ML-r²SCAN+rVV10 gives Sr2Zr3Se6 in No. 12 an imaginary part of the interband dielectric function at 1.25 eV of 3.6. ML-r²SCAN predicts that Mg3Fe2F18 in No. 227 has an imaginary part of the interband dielectric function at 1.25 eV of 0.40.